Machine-learning estimates, not calculations

| formula | functional | remark | result |
|---|---|---|---|
| trigonal Zr5Te6(10-11)/tetragonal NbAs(101) interface | estimated r2SCAN+rVV10 | - | ideal work of separation (W_sep) 1.6 J m⁻² |
| Pt(111) on ZrSi(210) (FeB structure) | estimated r2SCAN+rVV10 | this method has passed no lab check, and failed one on pairs that react | separation work 4.7 J m⁻² |
| hexagonal WC(10-10)/tetragonal Y2BiO2(101) interface | estimated r2SCAN+rVV10 | - | ideal work of separation (W_sep) 1.5 J m⁻² |
| tetragonal TiAl(101)/monoclinic HfZrO4(001) [ferroelectric hafnia (100)] interface | estimated r2SCAN+rVV10 | this method failed a lab check: work of separation | ideal work of separation (W_sep) 2.2 J m⁻² |
| Pnma Ni3B(001) on P-1 HfZrO4(101) [baddeleyite (-101)] | estimated r2SCAN+rVV10 | this method failed a lab check: work of separation | ideal work of separation (W_sep) 2.3 J m⁻² |
| Pm-3m ErMg(110) on Ia-3 Ho2O3(110) | estimated r2SCAN+rVV10 | this method failed a lab check: work of separation | ideal work of separation (W_sep) 2.4 J m⁻² |
| cubic MgS(100)/orthorhombic ZnSiN2(010) interface | estimated r2SCAN+rVV10 | - | ideal work of separation (W_sep) 2.1 J m⁻² |
| Zr(0001) on SrF2(110) (fluorite structure) | estimated r2SCAN+rVV10 | this method failed a lab check: a work of adhesion's change between two substrates | separation work 0.9 J m⁻² |